{"compound": "Mo₃Be/amorphous HfO₂ interface", "method": "ML-DFT-r2SCAN", "remark": "a learned potential made the glass", "unrelaxed Wad [J/m²]": 2.82}
{"compound": "Co-Nb-Ta glass (22 at.% Nb and 10 at.% Ta, balance Co)", "method": "ML-DFT-r2SCAN", "remark": "a learned potential made the glass", "ρ [g/cm³]": 10.08}
{"compound": "Sc(STiN)₂·4H₂O", "space_group": "P2₁/c", "method": "ML-r2SCAN+rVV10", "CBM effective mass [m_0]": 7.6}
{"compound": "As₄Cd₆Se₃Te₁₂", "space_group": "R3", "system": "cadmium vacancy", "method": "ML-DFT-HSE06", "remark": "further charges may be stable", "E(0/-1) - E_VBM [eV]": 0.37}
{"compound": "NbPt9Zn2", "space_group": "P4/mmm", "method": "ML-PBEsol+SOC", "room-temperature resistivity [uOhm cm]": 32.5}
{"compound": "MgGeF₆ (magnesium hexafluorogermanate)", "space_group": "R3̄", "method": "ML-r2SCAN+U and HSE06", "ε(0)": 4.65}
{"compound": "amorphous Zr59Al26Si15 oxide", "method": "ML-r2SCAN+rVV10", "remark": "a learned potential made the glass", "formation energy E_f [eV/atom]": -3.44}
{"compound": "amorphous SiO2/HfO2 with an oxide layer of 75% Cs and 25% Nb", "method": "ML-DFT-r2SCAN", "remark": "a learned potential made the glass; this method failed a lab check; the HfO2 is largely crystalline", "Vth shift [V]": -1.732}
{"compound": "CaInMoF6", "space_group": "P-31c", "method": "ML-r2SCAN+U", "effective mass (holes) [m_0]": 1.79}
{"compound": "HfGe in contact with α-Ga₂O₃ (0001)", "method": "ML-DFT-r2SCAN", "γ_int [J/m²]": -3.32}
{"compound": "F₁₀H₂₂Mo₃₀N₂O₄", "space_group": "P1̄", "method": "ML-r2SCAN+rVV10", "predicted band-gap energy [eV]": 0.00}
{"compound": "(110)-oriented Ca₂O₃Se₂Sn₃ surface", "space_group": "Pbam", "system": "from the bulk band edges", "method": "ML-DFT-r2SCAN", "ionisation energy [eV]": 4.58}
{"compound": "(023)-oriented Hf₄N₂Sc surface", "space_group": "Cmcm", "method": "ML-DFT-r2SCAN", "specific surface energy [J/m²]": 2.04}
{"compound": "FeCo (110) (Pm3̄m)/HfGeO₄ (001) (I4₁/a) interface, coincidence cell 2", "method": "ML-r2SCAN+rVV10 with HSE06 band edges", "remark": "this method failed a lab check", "φBn [eV]": 1.91}
{"compound": "NaCl (001) (rock salt type)/Tl (0001) interface", "method": "ML-r2SCAN+rVV10 with HSE06 band edges", "φBn [eV]": 2.48}
{"compound": "Tb5SbTe5", "space_group": "C2/m", "method": "ML-r2SCAN+rVV10", "compression modulus [GPa]": 55}
{"compound": "CoV2C2", "space_group": "P21/m", "method": "ML-DFT-r2SCAN", "formation energy [eV/atom]": -0.34}
{"compound": "RbPtUSe3", "space_group": "Cmcm", "method": "ML-r2SCAN+rVV10", "formation energy [eV/atom]": -1.24}
{"compound": "Ir₄Mg₃P₂₀Pt₆Te₃", "space_group": "P2₁/c", "system": "temperature: 300", "method": "ML-r2SCAN+rVV10", "r2SCAN-BTE orientationally averaged lattice thermal conductivity at 300 K in the isotopically pure limit [W m-1 K-1]": 15.7}
{"compound": "monolayer antimonene on Au(110)", "method": "ML-r2SCAN+rVV10", "work per unit area to rigidly separate the interface [J/m²]": 1.13}
{"compound": "LuVZn2", "space_group": "Fm-3m", "system": "(311) surface", "method": "ML-DFT-r2SCAN", "E_vac − EF [eV]": 3.57}
{"compound": "pyrochlore lutetium stannate", "system": "substitutional zirconium on the lutetium site", "method": "ML-r2SCAN with HSE06 band edges", "remark": "further charges may be stable", "E(0/-1) - E_VBM [eV]": 4.25}
{"compound": "BaMo₄O₁₆P₂", "space_group": "I4̄2m", "system": "substitutional manganese on the molybdenum site", "method": "ML-r2SCAN with HSE06 band edges", "remark": "further charges may be stable", "E(+1/0) - E_VBM [eV]": 0.66}
{"compound": "GeO₅Pr₂", "space_group": "P2₁/c", "system": "substitutional dysprosium on the praseodymium site, defect formation energy minimized over growth conditions", "method": "ML-r2SCAN with HSE06 band edges", "remark": "further charges may be stable", "formation energy ΔEf with the Fermi level at the center of the bandgap [eV]": 0.13}